According to ML-r²SCAN, Si(111) covered by V3B2, with segregated Pt has a specific interfacial energy of 0.77 J m⁻².
According to ML-r²SCAN, GaN(0001) covered by Rh2P has a specific interfacial energy of 1.90 J m⁻².
According to ML-r²SCAN, c-BN(110) covered by TiNi2Ga has a specific interfacial energy of 3.41 J m⁻².
According to ML-r²SCAN, Si(110) covered by LaSe has a specific interfacial energy of 1.00 J m⁻².
According to ML-r²SCAN, MgGa2 on O-terminated diamond(110) has a specific interfacial energy of -1.76 J m⁻².
At the ML-r²SCAN level, ZnS(110) covered by NbS shows a specific interfacial energy of 0.37 J m⁻².
At the ML-r²SCAN level, InAlAs2(001) covered by ErPt3 shows a specific interfacial energy of 0.42 J m⁻².
According to ML-r²SCAN, ZnSe(110) covered by V2AlC has a specific interfacial energy of 0.53 J m⁻².
According to ML-r²SCAN, Ga2AsSb(110) covered by ScSn2 has a specific interfacial energy of 0.17 J m⁻².
According to ML-r²SCAN, Si(001) covered by RhPb, with segregated Sb has a specific interfacial energy of -0.25 J m⁻².
According to ML-r²SCAN, ZnO(0001) covered by Zr3Si2 has a specific interfacial energy of -3.40 J m⁻².
At the ML-r²SCAN level, AlGaSb2(110) covered by VB2 shows a specific interfacial energy of 1.43 J m⁻².
At the ML-r²SCAN level, AlGaN2(0001) covered by Hf2Au shows a specific interfacial energy of -0.09 J m⁻².
At the ML-r²SCAN level, Si(001) covered by HfC, with segregated Ga shows a specific interfacial energy of 1.31 J m⁻².
According to ML-r²SCAN, β-Ga2O3(010) covered by Ru2Si has a specific interfacial energy of 1.77 J m⁻².
At the ML-r²SCAN level, CdSe(0001) covered by HfGa3 shows a specific interfacial energy of 0.43 J m⁻².
According to ML-r²SCAN, GaAs(001) covered by LaTe has a specific interfacial energy of 0.11 J m⁻².
At the ML-r²SCAN level, ZnSe(110) covered by TaCr2 shows a specific interfacial energy of 1.18 J m⁻².
At the ML-r²SCAN level, Si(001) covered by SrVO3 shows a specific interfacial energy of -1.72 J m⁻².
At the ML-r²SCAN level, CdTe(001) covered by HfGa3 shows a specific interfacial energy of 0.79 J m⁻².
At the ML-r²SCAN level, InGaP2(110) covered by ErH2 shows a specific interfacial energy of -0.10 J m⁻².
At the ML-r²SCAN level, CdZnTe2(110) covered by YPd3 shows a specific interfacial energy of 0.26 J m⁻².
According to ML-r²SCAN, O-terminated diamond(110) covered by Ti2Ga has a specific interfacial energy of -4.38 J m⁻².
According to ML-r²SCAN, BP(001) covered by YSn3 has a specific interfacial energy of 0.50 J m⁻².